PtSn(10-10) (P6₃/mmc)/InSb(110) (F-43m) contact / ML-r²SCAN+rVV10 with HSE06 band edges (remark: this method failed a lab check) / barrier height ΦBn: -0.09 eV